Formula; Theory; Remark; Schottky barrier height for electrons [eV]
TaIr on InAlP2(110); ML-r2SCAN with HSE06 band edges; this method failed a lab check; 0.95
Pd2Ge on 6H-SiC(0001); ML-r2SCAN with HSE06 band edges; this method failed a lab check; 1.30
V3Pd on 4H-SiC(0001); ML-r2SCAN with HSE06 band edges; this method failed a lab check; 0.97
Sc3Si5 on ZnO(0001); ML-r2SCAN with HSE06 band edges; this method failed a lab check; -0.60
WB2 on 3C-SiC(001); ML-r2SCAN with HSE06 band edges; this method failed a lab check; 0.58
LuB2 on AlSb(001); ML-r2SCAN with HSE06 band edges; this method failed a lab check; 0.86
Ti5Sn3 on SiGe(001); ML-r2SCAN with HSE06 band edges; this method failed a lab check; 0.58
TiRh₃ in contact with GaAs (001); ML-r2SCAN with HSE06 band edges; this method failed a lab check; 0.61
ZrPt3 on GaAs(001); ML-r2SCAN with HSE06 band edges; this method failed a lab check; 0.63
YRh2 on AlAs(110); ML-r2SCAN with HSE06 band edges; this method failed a lab check; 0.74
TiAl₃ in contact with AlN (0001̄); ML-r2SCAN with HSE06 band edges; this method failed a lab check; 1.76
PdH on GaAs(001); ML-r2SCAN with HSE06 band edges; this method failed a lab check; 0.67
RhSn2 on GaN(10-10); ML-r2SCAN with HSE06 band edges; this method failed a lab check; 1.25
RhO₂ in contact with InGaP₂ (110); ML-r2SCAN with HSE06 band edges; this method failed a lab check; 1.05
Ni2Si on diamond(001); ML-r2SCAN with HSE06 band edges; this method failed a lab check; 4.60
PdCu₃ in contact with GaN (101̄0); ML-r2SCAN with HSE06 band edges; this method failed a lab check; 1.48
Sc in contact with Ge (110); ML-r2SCAN with HSE06 band edges; this method failed a lab check; 0.49
V₂C in contact with Si (001), with P segregation; ML-r2SCAN with HSE06 band edges; this method failed a lab check; 0.45
PdTe₂ in contact with α-Ga₂O₃ (0001); ML-r2SCAN with HSE06 band edges; this method failed a lab check; 2.27
RuB₂ in contact with F-terminated diamond (001); ML-r2SCAN with HSE06 band edges; this method failed a lab check; 1.58
Hf₂Ni in contact with β-Ga₂O₃ (2̄01); ML-r2SCAN with HSE06 band edges; this method failed a lab check; -0.31
AuCu on InGaP2(001); ML-r2SCAN with HSE06 band edges; this method failed a lab check; 0.96
ZrIr₃ in contact with ZnSe (001); ML-r2SCAN with HSE06 band edges; this method failed a lab check; 1.13
MoIr in contact with Ga₂AsSb (001); ML-r2SCAN with HSE06 band edges; this method failed a lab check; 0.15